Learned estimates of DFT results for known or invented materials (not simulated directly)

| Crystal | Symmetry | Case | Functional | Remark | Transition level above valence band (+1/0) [eV] |
|---|---|---|---|---|---|
| TmMoO4Cl | C2/m | Tm_Mo center | ML-HSE06 | further charges may be stable; 4f levels left out | 0.87 |
| SrZnO2 | P3121 | Sr on Zn's site | ML-r2SCAN with HSE06 band edges | further charges may be stable | 0.76 |
| ordered In0.5Al0.5N | Pmc21 | O_N center | ML-HSE06 | further charges may be stable | 2.51 |
| MgTi2O5 (magnesium dititanate) | Cmcm | H_i center | ML-HSE06 | further charges may be stable | 3.94 |
| TiAs2O7 (titanium pyroarsenate) | C2/c | S_As center | ML-HSE06 | further charges may be stable | 3.86 |
| Ba2Y2As2S7 | P21 | V_S center | ML-r2SCAN+rVV10 with HSE06 band edges | further charges may be stable | 0.75 |
| Nb2O5 | Cc | F on O's site | ML-HSE06 | further charges may be stable | 3.65 |
| Ba3InSe4Br | I4/mcm | Sn_Ba center | ML-r2SCAN+rVV10 with HSE06 band edges | further charges may be stable | 0.56 |
| AlTiO4 (aluminum titanium oxide) | Pbcn | Nb_Ti center | ML-HSE06 | further charges may be stable | 2.77 |
| Ti3Ni4As4 (titanium nickel arsenide) | P-43m | As_i center | ML-r2SCAN with HSE06 band edges | further charges may be stable | 0.82 |
| K4SnSiS6 | P-1 | Si_S center | ML-r2SCAN+rVV10 with HSE06 band edges | further charges may be stable | 1.52 |
| GeC (germanium carbide) | P3m1 | V_C center | ML-DD-RSH-CAM | further charges may be stable | 1.30 |